Within ML-r2SCAN with hybrid band edges, the a-Ge2In2O7–Si interface (remark: a learned potential made the glass; this method failed a lab check) is found to have a conduction band offset (Ge2In2O7 minus Si) of -0.88 eV.